Machine-learning estimates, not calculations

LaSn₃(110) (Pm3̄m)/RhTe(101̄0) (P6₃/mmc) junction; surrogate r²SCAN+rVV10; W_sep: 1.4 J m-2
Pm-3n Nb3Ge(110) on P63/mmc Nb2AlC(0001); surrogate r²SCAN+rVV10; W_sep: 4.4 J m-2
ZrSi₂(001) (Cmcm)/Al(111) (Fm3̄m) junction; surrogate r²SCAN+rVV10; W_sep: 2.1 J m-2
K(100) (Im3̄m)/MnIr(112) (P4/mmm) junction; surrogate r²SCAN+rVV10; W_sep: 1.4 J m-2
NbIr(100) (P4/mmm)/RuO₂(100) (P4₂/mnm) junction; surrogate r²SCAN+rVV10; W_sep: 4.7 J m-2
W(111) (Im3̄m)/WSi₂(110) (I4/mmm) junction; surrogate r²SCAN+rVV10; W_sep: 4.8 J m-2
P63/mmc Sr(0001) on Fm-3m Pt(111); surrogate r²SCAN+rVV10; W_sep: 3.3 J m-2
P4/mmm CoPt(001) on C2/m Ni3Sn4(100); surrogate r²SCAN+rVV10; W_sep: 3.3 J m-2
Ti₃InN(100) (Pm3̄m)/CuInO₂(112̄0) (R3̄m) junction; surrogate r²SCAN+rVV10 (remark: this method failed a lab check: work of separation); W_sep: 3 J m-2
HfB₂(101̄1) (P6/mmm)/SrTl(100) (Pm3̄m) junction; surrogate r²SCAN+rVV10; W_sep: 1.9 J m-2
P63/mmc TaS2(0001) on Pm-3n W(110); surrogate r²SCAN+rVV10; W_sep: 2.5 J m-2
TmTl(111) (Pm3̄m)/CaHCl(001) (P4/nmm) junction; surrogate r²SCAN+rVV10 (remark: this method failed a lab check: work of separation); W_sep: 0.5 J m-2